Estimated by a model fitted to DFT

| formula | theory | remark | work of separation [J/m2] |
|---|---|---|---|
| MgAu(100)/Ta<sub>2</sub>Te<sub>3</sub>(20-1) interface | estimated r²SCAN+rVV10 | - | 1.13 |
| Pnma Ir2Si(010) on F-43m YPtSb(110) | estimated r²SCAN+rVV10 | this method failed a lab check: work of separation | 2.9 |
| IrO<sub>2</sub>(110)/YIr<sub>2</sub>(110) interface | estimated r²SCAN+rVV10 | - | 3.54 |
| Co<sub>2</sub>FeSi(110)/NdGaO<sub>3</sub>(001) interface | estimated r²SCAN+rVV10 | this method failed a lab check: work of separation | 1.95 |
| Pt(111)/AlB<sub>2</sub>(0001) interface | estimated r²SCAN+rVV10 | - | 5.58 |
| Pnma NiGe(001) on Cmcm YGe3(021) | estimated r²SCAN+rVV10 | - | 1.85 |
| Sn(100)/SrF<sub>2</sub>(110) interface | estimated r²SCAN+rVV10 | this method failed a lab check: work of separation | 0.28 |
| MoB(001)/BP(100) interface | estimated r²SCAN+rVV10 | this method failed a lab check: work of separation | 4.45 |
| rhombohedral Ga<sub>2</sub>O<sub>3</sub>(0001)/hexagonal CdSe(0001)A interface | estimated r²SCAN+rVV10 | - | 0.43 |
| Cu(110)/Er<sub>2</sub>O<sub>2</sub>Se(01-11) interface | estimated r²SCAN+rVV10 | this method failed a lab check: work of separation | 1.27 |
| Pd(001) on Ti2N(111) (anti-rutile structure) | estimated r²SCAN+rVV10 | this method has passed no lab check, and failed one on pairs that react | 4.03 |
| WB<sub>2</sub>(0001)/Li<sub>3</sub>N(10-10) interface | estimated r²SCAN+rVV10 | this method failed a lab check: work of separation | 2.28 |
| Fm-3m Ag(110) on P213 PdGa(110) | estimated r²SCAN+rVV10 | - | 2.57 |
| fluorite-type NiSi<sub>2</sub>(111)–Ca(111) interface | estimated r²SCAN+rVV10 | this method has passed no lab check, and failed one on pairs that react | 2.71 |
| Fm-3m ScS(100) on I4/m Ti5Te4(110) | estimated r²SCAN+rVV10 | - | 0.76 |
| fluorite-type ThO<sub>2</sub>(110)–Ir(111) interface | estimated r²SCAN+rVV10 | this method failed a lab check: a work of adhesion's change between two substrates | 1.35 |